Calculated results with some random noise added

{"compound": "ferroelectric orthorhombic HfO2", "system": "N on O's site next to Sc on Hf's site", "method": "approximate HSE06", "ε(+1/0) − E_V [eV]": 2.42}